Task: estimate the ML model of a dielectric-dependent hybrid + spin-orbit coupling result for LaInO3/KNbO3 on CaZr0.75Ti0.25O3(001) (remark: this method failed a lab check).
Answer: hole barrier from the first layer into the second 0.1 eV